Values estimated by a neural network for possibly hypothetical materials (not first-principles results).

According to ML-r²SCAN and r²SCAN+rVV10, monoclinic CuGaSiTe$_{4}$ [P2$_{1}$/c] has an electronic dielectric constant of 9.8.

According to ML-hybrid DFT (HSE06), monoclinic Au$_{4}$BrCl$_{3}$ [Cc] has a predicted E$_{g}$ of 2.63 eV.

According to ML-r²SCAN+rVV10 with HSE06 band edges, monolayer TiS3 on ZrC(100) (remark: this method failed a lab check) has a Schottky barrier height for electrons of 0.17 eV.

At the ML-DFT (r2SCAN) level, monoclinic DyGeBO$_{5}$ [P2$_{1}$/c] (remark: 4f levels left out) shows a predicted E$_{g}$ of 4.90 eV.

According to ML-DFT (r2SCAN), orthorhombic SrTm$_{2}$O$_{4}$ [C222$_{1}$] has a formation enthalpy of -3.67 eV/atom.

According to ML-r²SCAN with HSE06 band edges, tungsten incorporated on the titanium sublattice (WTi) in orthorhombic Ca$_{2}$TiO$_{4}$ [Imma] (growth conditions giving the lowest defect formation energy) (remark: further charges may be stable) has a ΔH$_{f}$ (E$_{F}$ = E$_{VBM}$ + E$_{g}$/2) of -1.24 eV.

According to ML-hybrid DFT (HSE06), amorphous Te-Sb-Si (31 at.% Sb and 19 at.% Si, balance Te) (remark: a learned potential made the glass) has a predicted band gap excluding tail states of 1.42 eV.

According to ML-DFT (r2SCAN), amorphous P77Al15Co8 (remark: a learned potential made the glass) has a formation energy per atom of -0.29 eV/atom.